{"compound": "Si-terminated RuSi (111)/TiN (001) interface", "method": "ML-r²SCAN+rVV10", "remark": "this method failed a lab check", "work of adhesion (lesser of the work of separation and twice the metal surface energy) [J/m2]": 1.85}
{"compound": "NiCd2F6", "space_group": "Pbcn, #60", "method": "ML-r²SCAN+U", "magnetization [T]": 0.029}
{"compound": "BiAlO3", "space_group": "P6_3/mmc, No. 194", "system": "Al on the Bi site, growth conditions most conducive to defect formation", "method": "ML-r²SCAN with HSE06 band edges", "remark": "further charges may be stable", "formation energy (charge 0, Fermi level at VBM) [eV]": 2.35}
{"compound": "SmVIn", "space_group": "P-62m, #189", "method": "ML-r²SCAN", "remark": "4f moments left out", "magnetic moment per atom [μB per atom]": 0.001}
{"compound": "CdBe4Se4S", "space_group": "Imm2, #44", "method": "ML-r²SCAN", "estimated direct-gap volume deformation potential a_V [eV]": 1.52}
{"compound": "RuGe2", "space_group": "Pnnm, #58", "system": "at T = 300 K", "method": "ML-r²SCAN", "four-phonon percentage of the total scattering rate of heat-carrying phonons": 5.48}
{"compound": "FeCoIrGe", "space_group": "I-4m2, #119", "method": "ML-r²SCAN", "maximum local moment m_max [Bohr magnetons]": 3.27}
{"compound": "K2MnBr6", "space_group": "P-31m", "method": "ML-r²SCAN+U+rVV10", "effective electron mass in the c direction [m_0]": 2.14}
{"compound": "Sr6NiO8", "space_group": "Fm-3m, #225", "method": "ML-r²SCAN", "crystal density [g cm⁻³]": 4.80}
{"compound": "Zr6MnAs2", "space_group": "P-62m, #189", "method": "ML-r²SCAN", "position of the reflectivity dip [nm]": 428}
{"compound": "Fe3Co4Ni12Pt2Se20", "space_group": "C222, #21", "method": "ML-r²SCAN+rVV10", "elastic constant C66 [GPa]": 31.5}
{"compound": "Ca3Cd3Te2O12", "space_group": "Ia-3d", "method": "ML-r²SCANh", "estimated min. direct gap [eV]": 3.36}
{"compound": "C18H6F18N2", "space_group": "P-1, #2", "method": "ML-r²SCAN+SOC", "spin-splitting coefficient α for conduction electrons [eV Å]": 0.0000}
{"compound": "BaSr2Mg2Al3Ga2", "space_group": "Pmm2, #25", "method": "ML-r²SCAN", "luminous transmittance T_lum for a 10 nm thin film [%]": 21.8}
{"compound": "Ba2Mg3Zn2", "space_group": "R3m", "method": "ML-r²SCAN", "estimated band gap including spin-orbit coupling [eV]": 0.00}
{"compound": "K3VO3S", "space_group": "P21/m, #11", "system": "F_S defect, under the most favorable growth conditions for the defect", "method": "ML-r²SCAN with HSE06 band edges", "remark": "further charges may be stable", "formation energy (charge +1, Fermi level at VBM) [eV]": -1.62}
{"compound": "Cs3Re2Sb2WI18", "space_group": "P-6m2, #187", "method": "ML-r²SCAN+rVV10 shifted to the HSE06 gap", "static electronic birefringence": 0.052}
{"compound": "Pt3Ag2Au4", "space_group": "Cm, #8", "method": "ML-r²SCAN", "√⟨v_F²⟩ [×10⁵ m/s]": 6.76}
{"compound": "Ni4RhAl5", "space_group": "P4/mmm", "method": "ML-r²SCAN", "R at the reflectance dip [%]": 35.0}
{"compound": "LaCu2InO4", "space_group": "P-3m1, #164", "method": "ML-r²SCAN", "hole polaron effective mass [m_0]": 8.1}
{"compound": "Sc2Au4ZnSr", "space_group": "R-3m, #166", "method": "ML-r²SCAN", "volume-normalised absorption cross-section of a small spherical particle in water over 700–1350 nm [μm²/μm³]": 5.19}
{"compound": "BeZn2P2", "space_group": "P42/nmc, #137", "method": "ML-HSE06", "real part of the refractive index": 3.22}
{"compound": "Rb4BaSi3O9", "space_group": "Ama2", "method": "ML-r²SCAN", "highest phonon frequency ω_max [cm-1]": 1056}
{"compound": "Hf3CdB4", "space_group": "P-6m2", "method": "ML-r²SCAN", "imaginary dielectric function ε_2 (interband only) at 5 eV": 8.34}
{"compound": "In3SbS3", "space_group": "Cm, #8", "method": "ML-r²SCAN and r²SCAN+rVV10", "birefringence δ": 0.206}
{"compound": "BeSnAsSb", "space_group": "I212121, #24", "method": "ML-r²SCAN", "estimated min. direct gap [eV]": 0.65}
{"compound": "non-crystalline Si0.55Ge0.24Zr0.21O1.505N0.33", "method": "ML-r²SCAN with HSE06's shift", "remark": "a learned potential made the glass; this method failed a lab check", "optical constant n at 633 nm": 1.765}
{"compound": "RaIrF6", "space_group": "R-3m, #166", "method": "ML-r²SCAN shifted to the HSE06 gap", "direct-transition absorption onset at α = 1 × 10⁴ cm⁻¹ [eV]": 2.35}
{"compound": "Ba5P4", "space_group": "Cmce, #64", "system": "at T = 300 K", "method": "ML-r²SCAN", "isochoric volumetric heat capacity [MJ/(m³ K)]": 1.22}
{"compound": "AgNiAl2Te4", "space_group": "I-4, #82", "method": "ML-r²SCAN+rVV10", "minimal lattice thermal conductivity (k_min) [W/(m K)]": 0.433}
{"compound": "CaMnIrZn", "space_group": "Amm2, #38", "method": "ML-r²SCAN", "cohesive energy [eV/atom]": 3.81}
{"compound": "PdIn–H-terminated diamond (100) interface", "method": "ML-r²SCAN with HSE06 band edges", "remark": "this method failed a lab check", "p-type barrier height [eV]": 0.40}